ML-r2SCAN+rVV10 with HSE06 band edges gives C2/c YNbO4(22-1)/Fm-3m SrO(100) a valence-band edge of YNbO4 above that of SrO of -1.0 eV.
ML-r²SCAN gives a NiTl gate on HfSiO4 (remark: a learned potential made the glass) a rigid work of separation of 0.2 J m⁻².
ML-r²SCAN gives a (111) slab of InLa2Rh2 [P4/mbm] a workfunction of 3.1 eV.
ML-r2SCAN+rVV10 predicts that the I4/mmm Bi2O2Se(103)/R-3m Bi2Te3(0001) interface, fit 2 (remark: this method failed a lab check) has a work of separation per unit area of 0.4 J m⁻².
ML-HSE06 predicts that Eu2O2Te [I4/mmm] has a predicted energy gap of 0.0 eV.
ML-r²SCAN gives Fe-Mo glass (38 at.% Mo, balance Fe) (remark: a learned potential made the glass) a mass density of 8.8 g/cc.
ML-r²SCAN predicts that Al4Ca2Cu3Mo [P-4m2] has a formation energy from the elements of -0.2 eV per atom.
ML-r2SCAN+rVV10 predicts that the Fm-3m NiSi2(111)/P63/mmc Nb2GaC(0001) interface (remark: this method failed a lab check) has a work of separation per unit area of 4.0 J m⁻².